Estimates for ideal, clean interfaces

Formula & Functional & Remark & Work of separation W$_{sep}$ [J/m2] \\
\hline
baddeleyite-type hafnium oxide (001) with a titanium aluminide (101) overlayer & ML-r2SCAN+rVV10 & this method failed a lab check: a work of adhesion's change between two substrates & 2 \\
rhombohedral Ba$_2$NF(10$\bar{1}$4) on an orthorhombic distrontium germanide (001) substrate & ML-r2SCAN+rVV10 & - & 0.7 \\
P63/mmc Zr(0001) on Pnma LaGaO3(110) & ML-r2SCAN+rVV10 & this method failed a lab check: work of separation & 2.8 \\
columbite calcium metaniobate (100) on a cubic germanium(110) substrate & ML-r2SCAN+rVV10 & - & 0.5 \\
hexagonal palladium monotelluride (10$\bar{1}$0) on a tantalum nitride (10$\bar{1}$0) (P$\bar{6}$2m) substrate & ML-r2SCAN+rVV10 & - & 2 \\
monoclinic Hf$_2$Te(100) on a rhombohedral sodium lutetium sulfide (0001) substrate & ML-r2SCAN+rVV10 & this method failed a lab check: work of separation & 0.5 \\
fcc cobalt(100) on a rhombohedral strontium nitride iodide (10$\bar{1}$4) substrate & ML-r2SCAN+rVV10 & this method failed a lab check: work of separation & 0.8 \\
β-WP$_2$(111) on a cubic MgPd(111) substrate & ML-r2SCAN+rVV10 & - & 2.5 \\
Pa-3 CuS2(100) on I4/mmm NbGa3(001) & ML-r2SCAN+rVV10 & - & 2.2 \\
potassium bromide (110) with a Pt$_3$Sn(111) overlayer & ML-r2SCAN+rVV10 & this method failed a lab check: a work of adhesion's change between two substrates & 0.6 \\
Pm-3m TiIr3(100) on Pnma Mg2SiO4(101) & ML-r2SCAN+rVV10 & this method failed a lab check: work of separation & 1.9 \\
P6/mmm MgB2(10-10) on Cmmm Nb5B6(010) & ML-r2SCAN+rVV10 & - & 5.4 \\